ML estimates for known or invented materials (not calculations).

With ML-DFT (r2SCAN), we obtain for Ga in Rh at 650 K a grain boundary segregation free energy of -0.32 eV. Calculations on Rb2PuO3 [C2] with ML-r2SCAN+U yield a shear modulus of elasticity of 24.0 GPa.